Estimates from a network trained on simulations for real and hypothetical materials.

[ML-HSE06] Hf7W(P2O7)8 (P1): predicted band gap = 2.07 eV
[ML-HSE06] Cs4AlGaAg2Cl12 (C2, monoclinic): predicted band gap = 3.41 eV
[ML-HSE06] Pd8Ge2Se (C2/m, monoclinic): predicted band gap = 0.00 eV
[ML-HSE06] C10H8BrNO3 (P-62c): predicted band gap = 3.65 eV
[ML-DD-r2SCANH with spin-orbit coupling] Ga24TiGe7C8N24 (Cm, monoclinic): predicted band gap = 3.38 eV
[ML-HSE06] Mn5(TeO3)4Cl2 (P21/c): predicted band gap = 3.86 eV
[ML-HSE06] Cs2TaBr5Cl (I4mm, tetragonal): predicted band gap = 1.38 eV
[ML-HSE06] Tl2Mn2O5 (P-3m1): predicted band gap = 0.22 eV
[ML-HSE06] Ca2Al3O6 (Amm2, orthorhombic): predicted band gap = 1.61 eV
[ML-HSE06] La6SeS5 (C2/m, monoclinic): predicted band gap = 0.00 eV
[ML-DD-r2SCANH with spin-orbit coupling] BiInSe3 (P21/m, monoclinic): predicted band gap = 1.07 eV
[ML-HSE06] CuOsF6 (R-3, rhombohedral): predicted band gap = 1.62 eV
[ML-HSE06] Li2Ba(O2)2 (C2/m): predicted band gap = 4.37 eV
[ML-HSE06] calcium thiosilicate (Ca2SiS4) (I-42m, tetragonal): predicted band gap = 4.27 eV
[ML-HSE06 with spin-orbit coupling] K8CdZn7As8 (P-6m2, hexagonal): predicted band gap = 0.76 eV
[ML-HSE06] SrCaTlZnF8 (P1): predicted band gap = 3.18 eV